1. As2 Mg1 O6 Ti1 (P3m1, No. 156): ML-r2SCAN bulk elastic modulus 86 GPa
2. LiPbUS4 (Imma): ML-r2SCAN direction-averaged phonon thermal conductivity of the isotopically pure crystal at 300 K from the Boltzmann transport equation with r2SCAN 1.98 W m⁻¹ K⁻¹
3. Ag2 F8 Zn3 (C2/m, No. 12): ML-HSE06 electronic dielectric constant 2.33
4. Mo4Te (P-421c): ML-r2SCAN plasma frequency ω_p 2.97 eV